Machine-learning estimates, not calculations

{"compound": "P63/mmc Hf(0001) on P-3m1 Cs2PtC2(10-10)", "method": "ML-estimated r²SCAN+rVV10", "remark": "this method failed a lab check: work of separation", "separation work [J/m2]": 0.6}
{"compound": "fcc Cu (100)/tetragonal Li2CN2 (101) interface", "method": "ML-estimated r²SCAN+rVV10", "remark": "this method failed a lab check: work of separation", "separation work [J/m2]": 0.59}
{"compound": "P-3m1 PdTe2(0001) on Cmce Ga(111)", "method": "ML-estimated r²SCAN+rVV10", "separation work [J/m2]": 1.04}
{"compound": "hexagonal WC (11-20)/cubic LuMg (110) interface", "method": "ML-estimated r²SCAN+rVV10", "separation work [J/m2]": 4.09}
{"compound": "F-43m CuI(110) on F-43m YPtSb(110)", "method": "ML-estimated r²SCAN+rVV10", "separation work [J/m2]": 0.86}
{"compound": "P63/mmc TiSe(10-10) on R-3m KErS2(0001)", "method": "ML-estimated r²SCAN+rVV10", "remark": "this method failed a lab check: work of separation", "separation work [J/m2]": 0.19}
{"compound": "cubic ZrB12 (100)/tetragonal Ta2Se (001) interface", "method": "ML-estimated r²SCAN+rVV10", "separation work [J/m2]": 0.64}
{"compound": "orthorhombic Co2Si (100)/tetragonal ZrO2 (001) interface", "method": "ML-estimated r²SCAN+rVV10", "remark": "this method failed a lab check: work of separation", "separation work [J/m2]": 2.07}